# Learned estimates of DFT results for possibly hypothetical materials

[ML-r2SCAN] ZrTi2GaPt2Au4 [C222]: G = 44 GPa
[ML-r2SCAN] monoclinic cesium potassium bismuth oxide (CsK₃Bi₂O₅) [Cm, No. 8]: hole mass = 9 m_e
[ML-r2SCAN+U] monoclinic CoBr₂·6H₂O [C2/m, No. 12]: hole mass = 8 m_e
[ML-r2SCAN+rVV10] monolayer WSSe (S side down) on Zn(10-10): unrelaxed work of adhesion = 0.4 J/m^2
[an ML model of a dielectric-dependent hybrid + spin-orbit coupling] β-In₀.₅Al₀.₅GaO₃/β-Ga₁.₇₅Al₀.₂₅O₃ heterojunction, coherently strained to (001)-oriented β-In₀.₅Ga₁.₅O₃ (remark: this method failed a lab check): CBO (β-Al₀.₂₅Ga₁.₇₅O₃ − β-Al₀.₅In₀.₅GaO₃) = 0.0 eV
[ML-r2SCAN+rVV10] amorphous TiO₂-SiO₂-La₂O₃ (20.9 mol% SiO₂ and 9.9 mol% La₂O₃, balance TiO₂) (remark: a learned potential made the glass): E-modulus = 100 GPa
[ML-r2SCAN+rVV10 with HSE06 band edges] NaCl(110) with a Re(0001) overlayer: barrier height ΦBn = 2.5 eV
[ML-r2SCAN] Y2Bi12GeSnO24 [R-3]: estimated energy gap = 2.0 eV
[ML-r2SCAN+rVV10] monoclinic barium selenide (Ba₃Se₄) [C2/m, No. 12], single Se ↔ Ba site swap, charge: 0: antisite pair formation energy (nearby sites) = 4.3 eV
[ML-HSE06] tetragonal zinc tin oxide (Zn₂Sn₃O₈) [P4₃2₁2, No. 96]: estimated energy gap = 3.4 eV
[ML-HSE06 + spin-orbit coupling] Al₀.₇₅Ga₀.₂₅As₀.₃₁₂₅Sb₀.₆₈₇₅/AlSb₀.₇₅P₀.₂₅ heterojunction, coherently strained to (001)-oriented In₀.₅₆₂₅Al₀.₄₃₇₅As (remark: this method failed a lab check): CBO (AlP₀.₂₅Sb₀.₇₅ − Al₀.₇₅Ga₀.₂₅As₀.₃₁₂₅Sb₀.₆₈₇₅) = -0.2 eV
[an ML model of a dielectric-dependent hybrid + spin-orbit coupling] Na₀.₅K₀.₅NbO₃/SrSnO₃ heterojunction, coherently strained to (001)-oriented La₀.₅Y₀.₅ScO₃ (remark: this method failed a lab check): VBO (K₀.₅Na₀.₅NbO₃ − SrSnO₃) = 0.8 eV